Estimates, from a fitted model

# ML-estimated coefficient of thermal conductivity [W/(m K)]; ML-estimated melting temperature T_m [K]; ML-estimated bulk modulus B [GPa]; ML-estimated mean atomic volume [Å³]; ML-estimated Debye temperature θ_D [kelvins]
Fe0.8Co0.2P = 6.2, 1501, 192, 11.82, 628
RbS4 = 1.05, 522, 10.6, 28.5, 169
BiK9Te6 = 0.65, 1036, 15.9, 40.1, 149
SrPt2S5 = 3.50, 1272, 56, 20.9, 226
Y0.99Fe0.01VS4 = 2.51, 1371, 59, 22.0, 290
Y3Al3Sn3Ni4 = 16.0, 1508, 102, 18.29, 335
TaCrPb = 4.23, 1471, 96, 18.45, 225
NaMg0.75Be0.25As = 3.06, 1251, 37.4, 22.2, 326